Estimates, from a fitted model

# ML-estimated work function [eV]; ML-estimated bulk modulus [GPa]; ML-estimated volume per atom [Å³]; ML-estimated enthalpy of formation ΔH_f [eV/atom]
Pr0.2Ca0.8B6 = 2.66, 164, 10.17, -0.43
CH6SAuCl3 = 5.16, 10.4, 15.11, -0.33
La₁.₅₄Sr₁.₄₆Mn₂O₇ (I4/mmm, No. 139) = 3.89, 138, 12.79, -2.95
La₃In₅S₁₂ (P2₁/m, No. 11) = 4.75, 66, 23.1, -1.38
Hg₀.₀₁Ni₀.₉₉Te = 4.78, 89, 18.36, -0.26
La₀.₆Ca₀.₄B₆ = 2.71, 175, 9.93, -0.47
In₀.₉₉As₀.₀₁ = 4.05, 40.8, 26.1, -0.04
La₀.₂₇Ca₀.₇₃B₆ = 2.60, 166, 10.07, -0.44
OCSN = 5.39, 9.0, 16.15, 0.08
Mg(BC)2 = 3.83, 142, 9.04, -0.19
ScCu6 = 4.32, 122, 13.25, -0.16
ZnCuO₂ = 5.97, 125, 10.76, -1.27
ScPd₂ = 4.00, 147, 16.46, -0.84
LaGeTe = 4.30, 63, 27.9, -1.23
HfPS₃ = 5.32, 29.5, 22.2, -1.17
Ti₃Ir₄Sb₄ = 4.37, 153, 19.23, -0.69
InS₂ = 4.78, 52, 22.3, -0.58
CsPd₂As₂ = 1.42, 31.3, 25.7, -0.53
Cmcm Fe3Si2 = 4.64, 183, 11.79, -0.32
Ca₃PbS = 3.10, 46.9, 28.3, -1.32
CH₆NHfCl₃ = 4.96, 15.3, 14.03, -0.86
CH₆NGeCl₃ = 4.98, 10.4, 14.35, -0.51
Ca₃SrO (Pm3̄m, No. 221) = 2.87, 31.8, 31.3, -1.26
Te₂F (Pmn2₁, No. 31) = 5.12, 30.0, 25.0, -0.82